These calculated values have been blurred a little, so none is exact

{"formula": "hafnia (HfO2)", "sg": "Pca21, #29", "case": "C_O-C_O pair", "xc": "approximate DFT-HSE06", "remark": "C_O–C_O(+4) may not be converged; a level of C_O–C_O may be missing", "(4+/2+) CTL above the VBM [eV]": 2.5}